O3IrPd2Sn3 (space group P-62m) was studied in ML-r²SCAN, where its CIE L* equals 66.0.

Y2PdPt3Sn4 (space group P-4m2) was studied in ML-r²SCAN, where its wavelength of the dip in R(λ) equals 460 nm.